Formula	Space group	Theory	Result
Sr$_{2}$Au$_{2}$Ga	C2/c, no. 15	ML-DFT-r2SCAN	interband ε$_{2}$ at 3 eV 4.3
Bi$_{2}$ScS$_{4}$Cl	P1, no. 1	ML-r2SCAN+rVV10	estimated fundamental gap including spin–orbit effects 1.4 eV